Machine-learning estimates for materials that may not exist (not calculations).

[ML-r2SCAN+rVV10] amorphous Zr59Pb25Co16 oxide (remark: a learned potential made the glass): tensile modulus = 84 GPa
[ML-r²SCAN] melt-quenched amorphous Nb-Ta-La-O (cation ratio Nb:Ta:La = 51:40:9) (remark: a learned potential made the glass): low-frequency dielectric constant = 21.4
[ML-r²SCAN] Y7LuZn4Ge8 in P4/mbm, No. 127, Ge and Zn on each other's sites, charge: 0: energy required to interchange two atoms on nearby lattice sites = 0.96 eV
[ML-HSE06] Sr4Nb7VO28 in Cc, (001) surface, from the bulk band edges: IP = 7.91 eV